# Learned estimates of DFT results

1. SrSbO₂Cl (Cmcm, no. 63): ML-DFT (r2SCAN) optical dielectric constant calculated with r2SCAN 3.78
2. FeSeO₅H (C2/c, no. 15): ML-hybrid DFT (HSE06) electronic contribution to the dielectric constant 3.54
3. Er₃Tb₂Ge₅B₅O₂₅ (P1̄, no. 2): ML-HSE06, on the structure from r2SCAN optical dielectric constant ε∞ calculated with HSE06 3.31
4. LiInGeS4 (I-4): ML-hybrid DFT (HSE06) electronic contribution to the dielectric constant 4.71